Estimated by a model fitted to DFT

| compound | space group | system | functional | result |
|---|---|---|---|---|
| diamond cubic elemental silicon | - | Li–Fe defect pair (Li_i–Fe_i) | surrogate HSE06 | E_b for (Fe_i–Li_i)^{+1} formed from Fe_i^{0} + Li_i^{+1} (> 0 is attractive) 0.17 eV |
| m-hafnium(IV) oxide | - | N–Sc defect pair (N_i–Sc_Hf) | surrogate HSE06 | E_b for (Sc_Hf–N_i)^{+1} formed from Sc_Hf^{-1} + N_i^{+2} (> 0 is attractive) 0.93 eV |
| h-boron nitride | - | Mg–Cl defect pair (Mg_B–Cl_N) | ML-predicted HSE06 | E_b for (Cl_N–Mg_B)^{+2} formed from Cl_N^{+2} + Mg_B^{0} (> 0 is attractive) 2.08 eV |
| HfZrO4 (hafnium zirconate) | Pc, no. 7 | K–vacancy defect pair (K_i–V_Hf), an ordered alloy | ML-predicted HSE06 | E_b for neutral defects (> 0 is attractive) 5.83 eV |
| wurtzite aluminium nitride | P63mc, no. 186 | Mn–Hf defect pair (Mn_i–Hf_Al) | estimated HSE06 | E_b for (Hf_Al–Mn_i)^{-1} formed from Hf_Al^{-1} + Mn_i^{0} (> 0 is attractive) 1.27 eV |
| baddeleyite (zirconium(IV) oxide) | - | Li–C defect pair (Li_i–C_O) | ML-predicted HSE06 | E_b for Fermi level in the middle of the gap (> 0 is attractive) -0.26 eV |
| wurtzite GaN | P63mc | Cu on Ga's site next to P on N's site | estimated HSE06 | E_b for (Cu_Ga–P_N)^{-2} formed from Cu_Ga^{-2} + P_N^{0} (> 0 is attractive) 0.35 eV |
| B4 zinc monoxide | - | Cu–C defect pair (Cu_Zn–C_Zn) | ML-predicted HSE06 | E_b for (C_Zn–Cu_Zn)^{+2} formed from C_Zn^{+2} + Cu_Zn^{0} (> 0 is attractive) 0.51 eV |